compound; space group; system; functional; remark; result
Ta-terminated ε-TaN-structured TaN(0001)–Ta(110) interface; -; -; ML-r²SCAN+rVV10; -; interface distance d_int 2.20 Å
Ba12CsFO26S2Si4; R-3m; -; ML-HSE; -; refractive index n 1.72
AlAuCr4Te8; F-43m; -; ML-r²SCAN and HSE06; -; lattice contribution to the permittivity ε_latt 1.99
Ba3In2P4; Pnnm; -; ML-r²SCAN+rVV10; -; lattice vibrational free energy at 1000 K -435 meV per atom
As2IrO7; C2; neutral oxygen vacancy (V_{O}); ML-r²SCAN+U; -; vacancy-induced Δμ_tot 0.007 μ_B
Ir2S38Ti8Tm15; C2/m; -; ML-r²SCAN; -; electrical resistivity times electron mean free path (ρ·λ) for transport along the best axis 126 ×10⁻¹⁶ Ω m²
GdCu2; Imma; -; ML-r²SCAN; -; predicted band gap with SOC 0.00 eV
HfPd3 on GaN(000-1); -; -; ML-r²SCAN with HSE06 band edges; this method failed a lab check; E_F − E_v at the interface 2.09 eV
Mg2V4As3Pd3Rh6; P4/nmm; -; ML-r²SCAN; -; bulk-to-shear modulus ratio 2.53
Cd3CoFe8O16; P-4m2; -; ML-r²SCAN+U shifted to the HSE06 gap; -; photovoltaic efficiency limit of a 0.5 μm film from direct optical transitions 4.0 %
sodium thioantimonite; P213; -; ML-r²SCAN + spin-orbit coupling; -; r2SCAN E_g w/ SOC 2.80 eV
a-Hf3Fe2 (density 1.760 g/cm³); -; -; ML-r²SCAN with HSE06's shift; "a learned potential made the glass; this method failed a lab check"; RI at 633 nm 2.324